crystal  space group  method  bulk resistivity at room temperature [μΩ cm]
SrSb3  No. 194  ML-PBEsol with spin–orbit coupling  50